Note: every value here is a machine-learned estimate of the named method's result; none was calculated or measured. Some random noise has been added.

The short answer is that the ML-estimated HSE pair binding energy (neutral defects, positive = bound) for interstitial H paired with Br replacing Si in zinc-blende SiGe (ordered alloy phase) is 1.95 eV.
What does ML-estimated r2SCAN+rVV10 give for the work of separation (relaxed separated slabs minus the joined interface, per unit area, with the impurity on its preferred side) of the La(111)-on-Ti$_2$N(101) interface carrying chlorine at 1/3 monolayer coverage (remark: this method has passed no lab check, and failed one on pairs that react)? 2.07 J/m².
In this work, the work of separation after relaxation for the Rh(001)/rutile-type TiO$_2$(110) stack with 0.41 ML of silicon between the layers (remark: this method failed a lab check: a work of adhesion's change between two substrates) at the ML-estimated r2SCAN+rVV10 level is about 1.71 J/m².
We consider an interstitial niobium atom at the boundary between Si(001) and a film of Sc (hcp) (remark: an idealized interface), for which the ML-estimated r²SCAN segregation energy is -1.5 eV.
The predicted binding energy (positive if they attract) (between neutral defects) for Mg on Ge's site next to interstitial Ta in rutile GeO2 (P42/mnm), using ML-estimated HSE, is about 5.6 eV.
